Compound & Functional & Remark & Work of separation [J/m²] \\
\hline
orthorhombic Ni2Si (100)/trigonal Ag2F (10-10) interface & ML-r²SCAN+rVV10 & this method failed a lab check & 2.3 \\
cubic Li (100)/orthorhombic Ca3VN3 (010) interface & ML-r²SCAN+rVV10 & this method failed a lab check & 1.0 \\
Fm-3m Pt(111) on R-3m Ba3As2O8(01-12) & ML-r²SCAN+rVV10 & this method failed a lab check & 0.9 \\
cubic Ag3PO4 (110)/tetragonal HfO2 (100) interface & ML-r²SCAN+rVV10 & this method failed a lab check & 1.6 \\
hexagonal SrAgP (10-10)/orthorhombic GeS (100) interface & ML-r²SCAN+rVV10 & this method failed a lab check & 0.5 \\
P-6m2 MoP(10-11) on R-3m LaCuO2(01-12) & ML-r²SCAN+rVV10 & this method failed a lab check & 1.5 \\
monoclinic Co2Al9 (001)/tetragonal MgF2 (110) interface & ML-r²SCAN+rVV10 & this method failed a lab check & 0.6 \\
tetragonal BaSrTi2O6 (110) [perovskite (100)]/rhombohedral MoS2 (0001) interface & ML-r²SCAN+rVV10 & this method failed a lab check & 0.5 \\